Surrogate-model predictions

At the ML-estimated r²SCAN level, vacancy-mediated Co diffusion on the Si sublattice in orthorhombic nickel monosilicide shows a migration barrier of 1.74 eV.